Mg5TeSe4 (P3m1); ML-r2SCAN+rVV10 shifted to the HSE06 gap; ordinary refractive index at 589 nm 2.22
trigonal Pd$_{2}$CoNaO$_{4}$ (palladium cobalt sodium oxide) (P-3m1); ML-r2SCAN+U shifted to the HSE06 gap; ordinary refractive index at 589 nm 3.12
rhombohedral RaTi(BO$_{3}$)$_{2}$ (R-3m); ML-r2SCAN shifted to the HSE06 gap; ordinary refractive index at 589 nm 1.98
trigonal SrZnOSe (P3m1); ML-r2SCAN shifted to the HSE06 gap; ordinary refractive index at 589 nm 2.34
Be5PtTe6 (P-4m2); ML-r2SCAN shifted to the HSE06 gap; ordinary refractive index at 589 nm 3.28
tetragonal Na$_{3}$NiH$_{5}$ (sodium nickel hydride) (P4/mbm); ML-r2SCAN shifted to the HSE06 gap; ordinary refractive index at 589 nm 1.93
tetragonal Cd$_{4}$AsS$_{2}$Cl (I4/mmm); ML-r2SCAN shifted to the HSE06 gap; ordinary refractive index at 589 nm 3.00
rhombohedral AgTeHI$_{3}$Br$_{3}$ (R-3); ML-r2SCAN+rVV10 shifted to the HSE06 gap; ordinary refractive index at 589 nm 3.15
hexagonal Ba$_{3}$GeBi$_{3}$ (P6$_{3}$/m); ML-r2SCAN+rVV10 shifted to the HSE06 gap; ordinary refractive index at 589 nm 2.96
trigonal Cs$_{3}$TlV$_{2}$O$_{8}$ (cesium thallium vanadium oxide) (P-3m1); ML-r2SCAN shifted to the HSE06 gap; ordinary refractive index at 589 nm 1.95
tetragonal Cs$_{2}$VI$_{2}$F$_{4}$ (I4/mmm); ML-r2SCAN+U+rVV10 shifted to the HSE06 gap; ordinary refractive index at 589 nm 1.79
tetragonal niobium oxide tribromide (P-42$_{1}$m); ML-r2SCAN+rVV10 shifted to the HSE06 gap; ordinary refractive index at 589 nm 2.36
rhombohedral Al$_{2}$PSbO$_{6}$ (R3); ML-r2SCAN shifted to the HSE06 gap; ordinary refractive index at 589 nm 1.87
tetragonal Tl$_{2}$PtBr$_{4}$ (thallium platinum bromide) (P4/mmm); ML-r2SCAN+rVV10 shifted to the HSE06 gap; ordinary refractive index at 589 nm 2.22
CeCPN (R-3m); ML-r2SCAN+rVV10 shifted to the HSE06 gap; ordinary refractive index at 589 nm 3.72
tetragonal Rb$_{3}$PaAl$_{2}$In$_{2}$Te$_{12}$ (I-4); ML-r2SCAN+rVV10 shifted to the HSE06 gap; ordinary refractive index at 589 nm 3.39